## MgZrNiAu (space group F-43m)
ML-r2SCAN results
interband ε2 (2 eV): 14

## In2Pd4LaCa (space group P-6m2)
ML-r2SCAN results
interband ε2 (2 eV): 7